Estimates for ideal, clean interfaces

Pm-3m BaSnO3(100) on F-43m GaP(100)
functional: ML-r2SCAN+rVV10
W_sep: 1.39 J/m2

tetragonal Mg2NF(001)/cubic CsPbCl3(100) interface
functional: ML-r2SCAN+rVV10
W_sep: 0.7 J/m2

cubic LaSe(100)/cubic NbN(100) interface
functional: ML-r2SCAN+rVV10
W_sep: 1.24 J/m2

Fm-3m Cs2SnCl6(111) on P63mc ZnS(0001)B
functional: ML-r2SCAN+rVV10
W_sep: 0.28 J/m2

orthorhombic NiGe(101)/orthorhombic Bi2SiO5(110) interface
functional: ML-r2SCAN+rVV10
remark: this method failed a lab check: work of separation
W_sep: 1.17 J/m2

orthorhombic BiTi8O7(010)/hexagonal YCo5(10-10) interface
functional: ML-r2SCAN+rVV10
W_sep: 2.75 J/m2

Pm-3m LaZn(100) on Fm-3m LaMg3(111)
functional: ML-r2SCAN+rVV10
W_sep: 2.06 J/m2

Os(0001)/wurtzite-structured AlN(11−20)
functional: ML-r2SCAN+rVV10
remark: this method failed its lab check
W_sep: 2.27 J/m2

hexagonal YGa2(0001)/tetragonal AgAlTe2(110) interface
functional: ML-r2SCAN+rVV10
remark: this method failed a lab check: work of separation
W_sep: 1.81 J/m2

hexagonal TaSi2(10-10)/hexagonal RhTe(10-10) interface
functional: ML-r2SCAN+rVV10
W_sep: 2.19 J/m2

Al(111)/scheelite-structured CaMoO4(112)
functional: ML-r2SCAN+rVV10
remark: this method failed a lab check: a work of adhesion's change between two substrates
W_sep: 0.64 J/m2

hexagonal NbSe2(0001)/rhombohedral NaTmS2(10-14) interface
functional: ML-r2SCAN+rVV10
remark: this method failed a lab check: work of separation
W_sep: 0.38 J/m2

cubic Fe3Si(100)/trigonal AgScSe2(10-12) interface
functional: ML-r2SCAN+rVV10
remark: this method failed a lab check: work of separation
W_sep: 1.99 J/m2

tetragonal IrO2(100)/rhombohedral RbNdSe2(10-14) interface
functional: ML-r2SCAN+rVV10
remark: this method failed a lab check: work of separation
W_sep: 1.48 J/m2

Au(111)/Al-terminated 211 MAX-structured Ta2AlC(0001)
functional: ML-r2SCAN+rVV10
remark: this method has passed no lab check, and failed one on pairs that react
W_sep: 3.28 J/m2

Ag(001)/Si-terminated X1 oxyorthosilicate-structured La2SiO5(010)
functional: ML-r2SCAN+rVV10
remark: this method failed a lab check: a work of adhesion's change between two substrates
W_sep: 0.65 J/m2